Properties predicted by machine learning.

According to ML-r²SCAN shifted to the HSE06 gap, La3MnAlS7 in P63 has an efficiency of an ideal solar cell 0.5 μm thick by direct absorption of 2.3 %.
At the ML-r²SCAN level, La2Au4Rh5 in Fmmm shows a daylight through a 10 nm film of 23.3 %.
According to ML-r²SCAN+rVV10 shifted to the HSE06 gap, C36H34CoCl2O6 in P-1 has a Abbe number of 23.6.
According to ML-r²SCAN, Mg2ZrZn in P4mm has a density of 4.25 g/cm³.
At the ML-r²SCAN+rVV10 level, dipotassium tritelluride in Pnma (at 300 K) shows a median free path (heat carriers) of 11.8 nm.
At the ML-r²SCAN level, Au2CoSi2 in C2/m shows a mean sound speed of 2.25 km/s.
According to ML-r²SCAN, Ir2CuB2 in I4/mmm has a cohesive energy of 6.29 eV/atom.
According to ML-r²SCAN, La6Pt13Zn4 in Im-3m has a mean interband ε2 from 800 to 2500 nm of 37.8.
At the ML-r²SCAN level, La9Mn10Al2Ga6Co12 in I4/m shows a size of the spin polarisation at Fermi level of 1.5 %.
At the ML-r²SCAN level, ScAu in R3m shows a widest phonon gap of 18 cm-1.
At the ML-r²SCAN level, Na2LiNiAs2 in Ibam shows a lead of parallel spins over the best other order of -1 meV per magnetic atom.
At the ML-r²SCAN+rVV10 level, BaSrAg2Sb2 in P63/mmc shows an elastic constant (C44) of 26.7 GPa.
At the ML-r²SCAN level, VCoAgZn in F-43m shows an interband ε2 (0.75 eV) of 49.6.
According to ML-r²SCAN, Ca2ScIr4As3 in P-4m2 has a bulk over shear modulus of 2.62.
According to ML-r²SCAN, Ba2LiLa2FeRh4 in I4/mmm has an absorption of a small sphere in water (400 to 700 nm) of 14.8 μm²/μm³.
According to ML-r²SCAN with HSE06 band edges, W on Nb's site in Ba2GaNbO6 in Fm-3m (remark: further charges may be stable) has a transition level below conduction band (0/-1) of 0.68 eV.
According to ML-r²SCAN, NaCO2 in Cmcm has a highest polar longitudinal frequency of 1690 cm-1.
According to ML-r²SCAN, LaCrOs2C3 in Cm has an absorption of a small sphere in water (400 to 700 nm) of 12.3 μm²/μm³.
At the ML-r²SCAN level, Y8CuSe7 in Fm-3m shows a states at Fermi level with spin-orbit coupling of 0.470 per eV per atom.
At the ML-r²SCAN level, Y8Li3Pt2 in Cmmm shows a density of 5.42 g/cm³.
According to ML-r²SCAN, K5LuO4 in Pmmn (at 300 K) has a median lifetime (heat carriers) of 7.9 ps.
According to ML-r²SCAN, Hf4ZnPb2C2 in Amm2 has a lowest plasmon of 16.7 eV.
At the ML-r²SCAN+rVV10 level, Bi14Te13Se8 in R-3 shows an elastic constant (C33) of 39 GPa.
According to ML-r²SCAN, La12Ce12Mg7Mo in P4/mmm has a largest atomic moment of 1.05 μB.